Surrogate-model predictions

Q: What does surrogate r²SCAN+rVV10 give for rhombohedral GeSb2Te4(0001) on top of scheelite-type CaZnF4(001)?
A: The interface separation energy is 0.3 J m⁻².

Q: What does surrogate r²SCAN+rVV10 give for tetragonal Ta2Se(001) on top of monoclinic Pd7Se2(001)?
A: The interface separation energy is 1.1 J m⁻².

Q: What does surrogate r²SCAN+rVV10 give for Au(111)/Ta2C(0001) (anti-CdI2 type) (remark: this method has passed no lab check, and failed one on pairs that react)?
A: The work of interfacial separation per unit area is 4.1 J m⁻².

Q: What does surrogate r²SCAN+rVV10 give for hexagonal Ta5N6(0001) on top of cubic TbHg(110)?
A: The interface separation energy is 2.7 J m⁻².

Task: estimate the surrogate r²SCAN+rVV10 result for hexagonal Ti2InN(0001) on top of L12 VRh3(110).
Answer: interface separation energy 5.5 J m⁻²

Q: What does surrogate r²SCAN+rVV10 give for P-3m1 TiTe2(0001) on P4/nmm CaHCl(001) (remark: this method failed a lab check: work of separation)?
A: The interface separation energy is 0.2 J m⁻².

Task: estimate the surrogate r²SCAN+rVV10 result for orthorhombic HfSi(001) on top of trigonal SrMg2As2(0001) (remark: this method failed a lab check: work of separation).
Answer: interface separation energy 1.4 J m⁻²

Task: estimate the surrogate r²SCAN+rVV10 result for I4/mcm Fe2B(001) on I4/mmm TiGa3(001).
Answer: interface separation energy 4.4 J m⁻²

Task: estimate the surrogate r²SCAN+rVV10 result for cubic PtAl(111) on top of tetragonal Nb4O5(201).
Answer: interface separation energy 2.3 J m⁻²

Task: estimate the surrogate r²SCAN+rVV10 result for orthorhombic PtSi(101) on top of orthorhombic YSi(001).
Answer: interface separation energy 2.2 J m⁻²

Q: What does surrogate r²SCAN+rVV10 give for rhombohedral Pt3Te4(0001) on top of L12 Ni3Si(110)?
A: The interface separation energy is 2.3 J m⁻².

Task: estimate the surrogate r²SCAN+rVV10 result for I4/mcm Co2B(211) on Pnma NiSi(001).
Answer: interface separation energy 3.8 J m⁻²

Q: What does surrogate r²SCAN+rVV10 give for tetragonal Ta2B(101) on top of fcc Rh(110)?
A: The interface separation energy is 5.8 J m⁻².

Task: estimate the surrogate r²SCAN+rVV10 result for hexagonal AlB2(10-12) on top of orthorhombic BaAg2(112).
Answer: interface separation energy 1.8 J m⁻²

Q: What does surrogate r²SCAN+rVV10 give for MAX-phase V2GaC(0001) on top of orthorhombic PtGe(001)?
A: The interface separation energy is 3.8 J m⁻².

Q: What does surrogate r²SCAN+rVV10 give for Cu3Au(111)/HfN(110) (rock salt type) (remark: this method has passed no lab check, and failed one on pairs that react)?
A: The work of interfacial separation per unit area is 3.1 J m⁻².

Task: estimate the surrogate r²SCAN+rVV10 result for tetragonal TiAl(001) on top of AlB2-type YSi2(11-20).
Answer: interface separation energy 3.3 J m⁻²

Q: What does surrogate r²SCAN+rVV10 give for tetragonal WSi2(101) on top of hexagonal CaAgP(10-10) (remark: this method failed a lab check: work of separation)?
A: The interface separation energy is 2 J m⁻².

Task: estimate the surrogate r²SCAN+rVV10 result for cubic Yb(111) on top of orthorhombic Ni3B(001).
Answer: interface separation energy 3.2 J m⁻²

Q: What does surrogate r²SCAN+rVV10 give for C15 YPt2(110) on top of cubic ZrIr3(100)?
A: The interface separation energy is 3.8 J m⁻².

Task: estimate the surrogate r²SCAN+rVV10 result for bcc Cr(111) on top of A15 Nb3Au(111).
Answer: interface separation energy 4.3 J m⁻²

Task: estimate the surrogate r²SCAN+rVV10 result for fcc Cu(110) on top of cubic Sr3SnO(110).
Answer: interface separation energy 1.4 J m⁻²

Q: What does surrogate r²SCAN+rVV10 give for Os(0001)/V2C(110) (ζ-Fe2N type) (remark: this method has passed no lab check, and failed one on pairs that react)?
A: The work of interfacial separation per unit area is 5.3 J m⁻².

Q: What does surrogate r²SCAN+rVV10 give for orthorhombic perovskite NaMgF3(001) on top of cubic AlAs(100)?
A: The interface separation energy is 0.8 J m⁻².

Q: What does surrogate r²SCAN+rVV10 give for rhombohedral SrSn2As2(0001) on top of triclinic CaGe2O5(10-1) (remark: this method failed a lab check: work of separation)?
A: The interface separation energy is 0.7 J m⁻².

Q: What does surrogate r²SCAN+rVV10 give for I-42d CuGaSe2(103) on R-3 ZnSnF6(01-12)?
A: The interface separation energy is 0.4 J m⁻².

Q: What does surrogate r²SCAN+rVV10 give for cubic BP(110) on top of cubic Xe(100)?
A: The interface separation energy is 0.2 J m⁻².

Task: estimate the surrogate r²SCAN+rVV10 result for TaN(10-10) [P-6m2] on top of cubic CrN(100) (remark: this method failed a lab check: work of separation).
Answer: interface separation energy 3.9 J m⁻²

Q: What does surrogate r²SCAN+rVV10 give for tetragonal NbP(103) on top of orthorhombic SrSn(010)?
A: The interface separation energy is 1.2 J m⁻².

Task: estimate the surrogate r²SCAN+rVV10 result for C2/m NbAs2(20-1) on P4132 Ta3Al2C(100).
Answer: interface separation energy 2.9 J m⁻²

Q: What does surrogate r²SCAN+rVV10 give for La(111) on Si3N4(10−10) (α-silicon nitride structure) (remark: this method failed its lab check)?
A: The work of interfacial separation per unit area is 3.4 J m⁻².

Q: What does surrogate r²SCAN+rVV10 give for hexagonal TiB2(10-11) on top of hexagonal BN(0001) (remark: this method failed a lab check: work of separation)?
A: The interface separation energy is 0.4 J m⁻².